Estimated by a model fitted to DFT

At the ML-predicted r2SCAN+rVV10 level, Pd4Se(001) grown on CdO(100) (remark: this method failed a lab check: work of separation) shows a work of separation of 1.62 J/m². According to ML-predicted r2SCAN+rVV10, FeAl3Si2(001) grown on RuSe2(100) (remark: this method failed a lab check: work of separation) has a work of separation of 2.23 J/m². At the ML-predicted r2SCAN+rVV10 level, I-43m Ca4Al6O13(100) on F-43m GaN(100) shows a work of separation of 2.29 J/m². According to ML-predicted r2SCAN+rVV10, Sb2Te(0001) grown on Rh2P(111) has a work of separation of 1.48 J/m². At the ML-predicted r2SCAN+rVV10 level, hexagonal Co(0001) grown on KI(110) (remark: this method failed a lab check: work of separation) shows a work of separation of 0.54 J/m². According to ML-predicted r2SCAN+rVV10, Co2Si(001) grown on FePd(001) has a work of separation of 4.45 J/m². According to ML-predicted r2SCAN+rVV10, Cd(10-10) grown on Ti3Al(10-10) has a work of separation of 2.65 J/m². According to ML-predicted r2SCAN+rVV10, PtCoO2(0001) grown on NaCl(100) (remark: this method failed a lab check: work of separation) has a work of separation of 1.07 J/m². At the ML-predicted r2SCAN+rVV10 level, CuAl(10-1) grown on YB4(110) shows a work of separation of 3.42 J/m². According to ML-predicted r2SCAN+rVV10, Mo5Si3(100) grown on Nb4N5(001) has a work of separation of 2.82 J/m². According to ML-predicted r2SCAN+rVV10, R-3c Ni3C(01-12) on P-31c Ti6O(0001) has a work of separation of 5.25 J/m². At the ML-predicted r2SCAN+rVV10 level, HfRu(100) grown on BaAg5(10-10) shows a work of separation of 2.81 J/m². According to ML-predicted r2SCAN+rVV10, MoSi2(101) grown on PbS(111) (remark: this method failed a lab check: work of separation) has a work of separation of 0.74 J/m². At the ML-predicted r2SCAN+rVV10 level, Ru5Si3(110) grown on In(110) shows a work of separation of 2.79 J/m². At the ML-predicted r2SCAN+rVV10 level, Pm-3m TmAu(110) on Fdd2 Sr3As4(010) (remark: this method failed a lab check: work of separation) shows a work of separation of 1.41 J/m². According to ML-predicted r2SCAN+rVV10, Co(0001) deposited on Si3N4(0001) (α-silicon nitride type) (remark: this method failed its lab check) has a work of separation of 2.67 J/m². According to ML-predicted r2SCAN+rVV10, Ce(111) deposited on rhenium diboride-type ReB2(10−10) (remark: this method has passed no lab check, and failed one on pairs that react) has a work of separation of 4.17 J/m². According to ML-predicted r2SCAN+rVV10, Pt(100) grown on MoP(0001) has a work of separation of 5.89 J/m². According to ML-predicted r2SCAN+rVV10, Os(0001) on Ti-ended Ti2SC(0001) (211 MAX structure) (remark: this method has passed no lab check, and failed one on pairs that react) has a work of separation of 5.65 J/m². At the ML-predicted r2SCAN+rVV10 level, P63/mmc Be(10-11) on Cmcm ScGe(010) shows a work of separation of 2.32 J/m². According to ML-predicted r2SCAN+rVV10, P21/m Nb2Se3(10-1) on Pm-3m Ti3AlN(110) has a work of separation of 2.73 J/m². According to ML-predicted r2SCAN+rVV10, V(110) deposited on monazite-type LaPO4(001) (remark: this method failed a lab check: a work of adhesion's change between two substrates) has a work of separation of 1.36 J/m². According to ML-predicted r2SCAN+rVV10, Sr2NI(0001) grown on Ag2BaSnSe4(010) has a work of separation of 0.71 J/m². According to ML-predicted r2SCAN+rVV10, ZrTe(10-11) grown on NdN(100) (remark: this method failed a lab check: work of separation) has a work of separation of 1.64 J/m².